At the ML-r²SCAN shifted to the HSE06 gap level, tetragonal silver indium tungstate (AgInW2O8) (I-4, #82) shows a predicted E_onset − Eg of 0.213 eV.
At the ML-r²SCAN+rVV10 and r²SCAN level, orthorhombic Ca2CdZn2Se5 (Imm2, #44) shows a maximum shear piezoelectric charge constant of 22.4 pC/N.
According to ML-r²SCAN+rVV10, Cmce Ga(100) on Immm Nb3B4(001) has a V_CPD of 0.38 eV.
According to ML-r²SCAN+U+rVV10, orthorhombic cesium tetrachlorocuprate (Cs2CuCl4) (Pnma, #62) has a splitting between the top valence band and the next same-spin band of 0.004 eV.
According to ML-r²SCAN, VCo4Zn3 (Pbcm) has a magnetization M of 0.000 Bohr magnetons per atom.
At the ML-r²SCAN level, Ac3Fe2Mg6 (P-4m2) shows a magnetic energy difference ΔE = E_other − EFM (lowest-energy other order) of -9 meV per magnetic atom.
According to ML-r²SCAN, monoclinic Ca2LaSbO6 (Pc, #7) has a r2SCAN band gap without spin-orbit coupling of 4.69 eV.
According to ML-r²SCAN, tetragonal SmErTc4 (P42/nnm, #134) has an elastic stiffness C12 of 155 GPa.
At the ML-r²SCAN level, LuRu3B2 (P6/mmm) shows an elastic stiffness C12 of 173 GPa.
At the ML-r²SCAN level, orthorhombic ZrFeTeS4 (Pnma, #62) shows a predicted band-gap deformation potential dE_g/d ln V of 0.75 eV.
According to ML-r²SCAN+rVV10 shifted to the HSE06 gap, monoclinic LiSbBr4 (C2/m, #12) has a direct absorption coefficient at 589 nm of 0.0 per μm.
According to ML-r²SCAN, BaGa2SiS6 (P1) has a largest gap in the vibrational density of states (VDOS) of 85 1/cm.